Approximate values from a learned model for possibly hypothetical materials.

At the ML-r²SCAN+rVV10 level, 1L-WSi$_2$N$_4$ on an arsenic(0001) electrode shows an unrelaxed work of adhesion of 0.3 J/m2.
According to ML-r²SCAN+rVV10, Tm$_2$InTe [No. 123] has a K$_0$ of 66 GPa.
According to ML-RPBE, the (231) surface of Ti4NbPt4Sb4 [I4/m] has a DFT-RPBE CO adsorption energy of -1.5 eV.
At the ML model of a dielectric-dependent hybrid+SOC level, the lead titanate/barium titanate heterojunction (substrate: Na$_{0.5}$Ag$_{0.5}$NbO$_3$(001)) (remark: this method failed a lab check) shows a VBM of PbTiO$_3$ relative to BaTiO$_3$ of 0.9 eV.
At the ML-r2SCAN level, the (331) facet of W$_{24}$Mo$_7$Si [No. 225] shows a specific surface energy of 3.5 J/m2.
According to ML-HSE06+SOC, the InGaP (In content 56.25%)/SiGe (Ge content 87.5%) heterojunction (substrate: GaAs(001)) (remark: this method failed a lab check) has a CBM of Si$_{0.125}$Ge$_{0.875}$ relative to In$_{0.5625}$Ga$_{0.4375}$P of -0.1 eV.
According to an ML model of a dielectric-dependent hybrid+SOC, the LaSc$_{0.25}$In$_{0.75}$O$_3$/La$_{0.5}$Bi$_{0.5}$LuO$_3$ heterojunction (substrate: KTa$_{0.25}$Nb$_{0.75}$O$_3$(001)) (remark: this method failed a lab check) has a CBM of La$_{0.5}$Bi$_{0.5}$LuO$_3$ relative to LaSc$_{0.25}$In$_{0.75}$O$_3$ of -0.8 eV.
At the ML-r2SCAN level, a neutral magnesium vacancy (VMg) in Mg$_4$GeSi [No. 166] (Mg-rich regime) shows an E$_{form}$ of 1.7 eV.